A fitted model's guesses for possibly hypothetical materials (not calculations)

- non-crystalline Al–Mg–O–N (26.8 at.% Al, 19.4 at.% Mg, 42.6 at.% O and 11.3 at.% N): an ML model of a learned potential ρ 2.88 g/cm³